According to ML-RPBE, a (01-18)-oriented rhombohedral NiAu surface (R-3m) has an adsorption energy of atomic chlorine at the GGA-RPBE level of -0.7 eV. At the ML model of the study of a defect (r²SCAN, against HSE06's band edges) level, a Ga dopant on a Ge site in chalcopyrite MgGeAs2 (remark: further charges may be stable) shows an energy of formation of the defect with the Fermi energy at the gap centre, in the growth limit that favours it of 0.3 eV. According to ML-GGA-PBEsol, V9W (Cmmm) has an electron-phonon resistivity at 300 K of 38 μΩ-cm. At the ML-r2SCAN meta-GGA level, amorphous Sb81Sr19 oxide (remark: a learned potential made the glass) shows an energy of formation of -2.0 eV/atom. At the ML-r²SCAN+rVV10 with HSE06 band edges level, a N dopant on a Te site in cubic HgBe3Te4 (P-43m) (remark: further charges may be stable) shows a trap level Et − Ev (0/-) of 0.1 eV. According to ML-RPBE, the (101) surface of NaPd2Cu3 (Imm2) has an OH adsorption energy (RPBE) of -0.2 eV. At the ML-r2SCAN meta-GGA level, a (101)-oriented triclinic BaLaMgWO5N surface (P1) (from the bulk band edges) shows an E_vac − E_VBM of 4.6 eV. At the ML-r²SCAN+rVV10 level, monoclinic CaSn3S4 (Cm) shows a bulk elastic modulus of 38 GPa. According to an ML model of a dielectric-dependent hybrid + spin-orbit coupling, the interface of Ca0.5Pb0.5Zr0.5Hf0.5O3 with SrHfO3, pseudomorphic on LaScO3(001) (remark: this method failed a lab check) has a conduction band offset ΔEc (positive if lower in the first layer) of 0.4 eV. According to ML-r2SCAN meta-GGA, the (114) surface of Fe4Zn3 (I4/mmm) has a work function φ of 4.5 eV. At the ML-HSE06 hybrid DFT level, a (001)-oriented monoclinic C3H7ClN6 surface (C2/m) (from the bulk band edges) shows an E_vac − E_VBM of 7.1 eV. According to ML-r2SCAN meta-GGA, ScMnAl11 (C2/m) has a shear modulus of 49 GPa.